At the ML-r2SCAN level, PtAgZn₃Mn₂Sc₄ (P4/mmm, no. 123) shows a spectral position of the reflectivity minimum of 467 nm.